## Sr₃P₄(110) grown on CaNb₂O₄(100)
ML-r²SCAN+rVV10 with HSE06 band edges results
valence band lineup (film measured from the substrate): -0.54 eV

## Ba₃GeO(010) grown on ZnTe(110)
ML-r²SCAN+rVV10 with HSE06 band edges results
valence band lineup (film measured from the substrate): 1.23 eV

## AlTaO₄(001) grown on tetragonal BaTiO₃(110)
ML-r²SCAN+rVV10 with HSE06 band edges results
valence band lineup (film measured from the substrate): -0.33 eV

## Ca₂Ta₂O₇(110) grown on rhombohedral LaAlO₃(101̄4)
ML-r²SCAN+rVV10 with HSE06 band edges results
valence band lineup (film measured from the substrate): 1.29 eV

## F-43m TmNiSb(110) on Pnma GeSe(001)
ML-r²SCAN+rVV10 with HSE06 band edges results
remark: 4f levels left out
valence band lineup (film measured from the substrate): 0.37 eV

## Bi₄Te₃(101̄4) grown on monoclinic Ga₂O₃(100), coincidence cell 2
ML-r²SCAN+rVV10 with HSE06 band edges results
valence band lineup (film measured from the substrate): 3.55 eV

## I-42m Zr3GeO8(001) on R-3 Au4Ti3O12(10-14)
ML-r²SCAN+rVV10 with HSE06 band edges results
valence band lineup (film measured from the substrate): -0.82 eV

## PbBrF(001) grown on CaS(100)
ML-r²SCAN+rVV10 with HSE06 band edges results
valence band lineup (film measured from the substrate): -1.60 eV